According to ML-r2SCAN, rhombohedral Sc4NS2 in No. 166 has a resistivity–mean free path product along the worst axis of 53 ×10⁻¹⁶ Ω m².

At the ML-r2SCAN level, triclinic LiTb2Co3C4 in No. 2 shows an ε1 at 633 nm of 2.9.